# Surrogate-model predictions for possibly hypothetical materials

## AlBiO3 (P63/mmc)
ML-DFT-r2SCAN results
r2SCAN electronic dielectric constant: 5.31

## InSbO4 (I41md)
ML-DFT-HSE06 results
electronic dielectric constant: 3.94

## magnesium tantalate (Pbcn)
ML-DFT-HSE06 results
electronic dielectric constant: 4.06

## ZnCaBaF6 (Imma)
ML-DFT-r2SCAN results
electronic dielectric constant: 2.28

## InCsCl4 (Pnma)
ML-r²SCAN and r²SCAN+rVV10 results
electronic dielectric constant: 2.59

## Sn2Mg5Ca5S12 (P-1)
ML-DFT-r2SCAN results
electronic dielectric constant: 6.05

## FeK6Br8 (I4/mmm)
ML-DFT-HSE06 results
electronic dielectric constant: 2.59

## potassium lutetium sulfide (R-3m)
ML-DFT-HSE06 results
electronic dielectric constant: 4.39

## Fr2SiSb2 (Ibam)
ML-DFT-HSE06 results
electronic dielectric constant: 6.46

## Sn4MgSrTe6 (P1)
ML-DFT-r2SCAN results
electronic dielectric constant: 17.5

## Bi5Ir3O8I4Cl4 (P4mm)
ML-DFT-r2SCAN results
r2SCAN electronic dielectric constant: 6.97

## InGaO3 (P21/c)
ML-DFT-r2SCAN results
r2SCAN electronic dielectric constant: 4.07

## ScTeSe3 (R-3)
ML-r²SCAN and r²SCAN+rVV10 results
electronic dielectric constant: 13.5

## CaAgF5 (P-1)
ML-DFT-r2SCAN results
electronic dielectric constant: 2.81

## Ir4HgCu4Ba7O24 (P2)
ML-r²SCAN+U+rVV10 and HSE06 results
electronic dielectric constant: 6.58

## Li2SrAs2O7 (I4/mmm)
ML-DFT-HSE06 results
electronic dielectric constant: 3.35